ML estimates for materials that may not exist:

Ag2 In3 Y3 [P-62m] | ML-r2SCAN meta-GGA | mean sound velocity vm 2.40 km/s
As1 S2 Zr2 [R3] | ML-r²SCAN+rVV10 | mean sound velocity vm 3.37 km/s
Al2 Ca1 Mg2 N4 [Cm] | ML-r2SCAN meta-GGA | mean sound velocity vm 5.76 km/s
Ca1 Ga2 Mg1 Zn1 [Imm2] | ML-r2SCAN meta-GGA | mean sound velocity vm 3.13 km/s
Sb2 Zr5 [Cmc2_1] | ML-r2SCAN meta-GGA | mean sound velocity vm 2.81 km/s
C14H18F6N2O2 [P-1] | ML-r²SCAN+rVV10 | mean sound velocity vm 2.20 km/s
Ca8IrRuPb2O13 [Imma] | ML-r2SCAN meta-GGA | mean sound velocity vm 3.45 km/s
C6H6At2FeN2S2 [C2/c] | ML-r²SCAN+rVV10 | mean sound velocity vm 1.58 km/s
F5 Hg1 S1 [P312] | ML-r2SCAN meta-GGA | mean sound velocity vm 1.24 km/s
Ge4 O9 Pb1 [C2] | ML-r2SCAN meta-GGA | mean sound velocity vm 3.20 km/s
Au3Bi [P63/mmc] | ML-r2SCAN meta-GGA | mean sound velocity vm 1.125 km/s
Li2 Na4 Si9 Y9 [Cm] | ML-r2SCAN meta-GGA | mean sound velocity vm 3.67 km/s
monoclinic Cd3TeO6 | ML-r²SCAN+U | mean sound velocity vm 2.93 km/s
Mn1 Pd2 [I4/mmm] | ML-r2SCAN meta-GGA | mean sound velocity vm 2.77 km/s
Fe1 Ge1 La1 Mg1 [P2_1/m] | ML-r2SCAN meta-GGA | mean sound velocity vm 2.82 km/s
Al1 Rh1 Sr4 [P4/mmm] | ML-r2SCAN meta-GGA | mean sound velocity vm 2.09 km/s
ordered HgTe0.75S0.25 [R3m] | ML-r²SCAN+rVV10 | mean sound velocity vm 1.38 km/s
Th3SiGeS [Pmmn] | ML-r2SCAN meta-GGA | mean sound velocity vm 2.70 km/s
PdAl5S8 [F-43m] | ML-r2SCAN meta-GGA | mean sound velocity vm 3.15 km/s
Ba1 Ca2 Ge2 Mn2 [Immm] | ML-r2SCAN meta-GGA | mean sound velocity vm 2.87 km/s
C14H12N2O5S [P2_1] | ML-r²SCAN+rVV10 | mean sound velocity vm 2.09 km/s
Al1 Dy2 N1 Sc1 [P4/mmm] | ML-r2SCAN meta-GGA | mean sound velocity vm 3.75 km/s
Ca2 Ga2 In7 Te2 Y2 [P4_2/mmc] | ML-r2SCAN meta-GGA | mean sound velocity vm 2.32 km/s
Ge1 K4 O12 P4 [C2/c] | ML-r²SCAN+rVV10 | mean sound velocity vm 2.70 km/s